vanadyl phosphate (VO(PO4)) (C2), temperature: 300 by ML-r2SCAN -> isotope-pure κ_ph at room temperature, averaged over directions (BTE, r2SCAN) 5.6 W/m-K
Cu2CdSnTe3S (Cm), T/K = 300 by ML-r2SCAN+rVV10 -> isotopically pure κ_ph 4.2 W/m-K
Nb3P2O9 (Pna21), T/K = 300 by ML-r2SCAN+U+rVV10 -> isotopically pure κ_ph 5.6 W/m-K
Sr3Ga2P4 (C2/c), T/K = 300 by ML-r2SCAN+rVV10 -> isotopically pure κ_ph 2.55 W/m-K
Rb3ReO5 (P21), T/K = 300 by ML-r2SCAN+U -> isotopically pure κ_ph 0.55 W/m-K
Bi14Te13Se8 (P21/c), at 300 K by ML-r2SCAN+rVV10 -> isotopically pure κ_ph 0.83 W/m-K
SrMoV2O8 (C2/c), T/K = 300 by ML-r2SCAN -> isotopically pure κ_ph 2.93 W/m-K
ZnCl2·3H2O (P-1), T/K = 300 by ML-r2SCAN -> isotopically pure κ_ph 1.52 W/m-K
Li4Ca2Zn2Sb3As (Pm), temperature: 300 by ML-r2SCAN+rVV10 -> isotope-pure κ_ph at room temperature, averaged over directions (BTE, r2SCAN) 2.13 W/m-K
Nb6In5NiBO25 (P1), T/K = 300 by ML-r2SCAN -> isotopically pure κ_ph 4.2 W/m-K
Ti2Fe2Ir2ZnSi (P-3m1), T/K = 300 by ML-r2SCAN -> isotopically pure κ_ph 12.8 W/m-K
Ca2YSbO6 (C2/m), T/K = 300 by ML-r2SCAN -> isotopically pure κ_ph 4.1 W/m-K
LaGaWO6 (P1) by ML-r2SCAN -> isotope-pure κ_ph at room temperature, averaged over directions (BTE, r2SCAN) 2.84 W/m-K
RaSe2 (C2221), temperature: 300 by ML-r2SCAN+rVV10 -> isotope-pure κ_ph at room temperature, averaged over directions (BTE, r2SCAN) 1.05 W/m-K
Mg(BF4)F (C2/c), at 300 K by ML-r2SCAN+rVV10 -> isotopically pure κ_ph 3.16 W/m-K
CoAsP (Pbca), temperature: 300 by ML-r2SCAN -> isotope-pure κ_ph at room temperature, averaged over directions (BTE, r2SCAN) 32.0 W/m-K